Machine-learning estimates, not calculations

compound & method & remark & work of separation W_sep [J/m^2] \\
\hline
tetragonal ScPO4(110) with a hexagonal Ti(10-11) overlayer & surrogate r2SCAN+rVV10 & this method failed a lab check: work of separation & 1.77 \\
rhombohedral Ge4As2Te7(0001) with a cubic Fe(111) overlayer & surrogate r2SCAN+rVV10 & this method failed a lab check: work of separation & 2.23 \\
R-3m Pt3Te4(0001) on P42/nmc Nb4O5(201) & surrogate r2SCAN+rVV10 & - & 1.15 \\
monoclinic ZnV2O6(001) with an orthorhombic Mo2C(111) overlayer & surrogate r2SCAN+rVV10 & this method failed a lab check: work of separation & 2.05 \\
orthorhombic CoB(001) with a tetragonal TiH2(101) overlayer & surrogate r2SCAN+rVV10 & - & 3.68 \\
tetragonal Co2B(110) with a hexagonal MgB2(0001) overlayer & surrogate r2SCAN+rVV10 & - & 5.31 \\
tetragonal TaP(101) with a hexagonal Hf(10-11) overlayer & surrogate r2SCAN+rVV10 & - & 5.15 \\
Rh(001) on W2C(101) & surrogate r2SCAN+rVV10 & this method has passed no lab check, and failed one on pairs that react & 5.13 \\
cubic YZn(110) with a B2 HoHg(110) overlayer & surrogate r2SCAN+rVV10 & - & 2.42 \\
cubic NaCl(100) with a tetragonal AgGaS2(110) overlayer & surrogate r2SCAN+rVV10 & - & 0.28 \\
α-CaF2(111) with a trigonal Pr2O2Se(0001) overlayer & surrogate r2SCAN+rVV10 & - & 1.31 \\
cubic ScN(100) with a cubic AgBr(100) overlayer & surrogate r2SCAN+rVV10 & - & 0.66 \\
I4/mmm Pt2Si(100) on I-42d AgGaS2(101) & surrogate r2SCAN+rVV10 & this method failed a lab check: work of separation & 1.33 \\
P6/mmm ZrB2(0001) on P6/mmm CoSn(0001) & surrogate r2SCAN+rVV10 & - & 5.15 \\
Cu3Au-type NbIr3(110) with a rhombohedral Sb(0001) overlayer & surrogate r2SCAN+rVV10 & - & 3.03 \\
cubic Nb3Pt(110) with a hexagonal Mg(10-10) overlayer & surrogate r2SCAN+rVV10 & - & 3.08 \\